| crystal | space group | case | theory | formation energy [eV] |
|---|---|---|---|---|
| CoSe4Zn3 | P-4m2 | neutral missing Se atom, Se-rich regime | ML-r2SCAN | 3.72 |
| O4SrTe2 | P2_1/c | neutral missing Sr atom, Sr-rich regime | ML-r²SCAN+U | 8.80 |
| Ca4Ga2Si2O11 | C2 | neutral O vacancy, O-rich | ML-PBE0 | 5.02 |
| NNb4Ni2 | Fd-3m | neutral missing N atom, N-rich regime | ML-r2SCAN | 3.97 |
| ScRhSn2 | Cmcm | neutral Sn vacancy, Sn-rich | ML-r2SCAN | 0.96 |
| AlSiY | P-6m2 | neutral missing Y atom, Y-rich regime | ML-r2SCAN | 3.26 |
| Ge3MnN13Ta3Y12 | R3m | neutral missing Ge atom, Ge-rich regime | ML-r2SCAN | 1.38 |
| Nb2O3 | Iba2 | neutral missing O atom, O-rich regime | ML-r²SCAN+U | 5.46 |